Estimated by a model fitted to DFT

Mg(0001)/VB(101) (CrB structure) interface by ML-predicted r2SCAN+rVV10 (remark: this method has passed no lab check, and failed one on pairs that react) -> interfacial cleavage energy 2.4 J m⁻²
Al(110)/NbP(001) by ML-predicted r2SCAN+rVV10 -> work of separation (WoS) 3.3 J m⁻²
TaB2(0001)/TaS2(0001) by ML-predicted r2SCAN+rVV10 -> work of separation (WoS) 2.8 J m⁻²
Al(001)/IrO2(101) (rutile structure) interface by ML-predicted r2SCAN+rVV10 (remark: this method has passed no lab check, and failed one on pairs that react) -> interfacial cleavage energy 4.8 J m⁻²